Surrogate-model predictions

crystal & method & work per unit area to separate the interface into two free surfaces [J m⁻²] \\
\hline
cubic SrO(100) on top of tetragonal ZnGa$_2$S$_4$(100) & ML-estimated r2SCAN+rVV10 & 0.4 \\
tetragonal CuAl$_2$(101) on top of cubic Pd$_3$Sn(100) & ML-estimated r2SCAN+rVV10 & 3.9 \\